ML estimates (not calculations)

| crystal | case | functional | remark | E_form (E_F at midgap) [eV] |
|---|---|---|---|---|
| zinc-blende ZnTe | native Te interstitial, under the most favorable growth conditions for the defect | ML-r2SCAN+rVV10 with HSE06 band edges | further charges may be stable | 2.80 |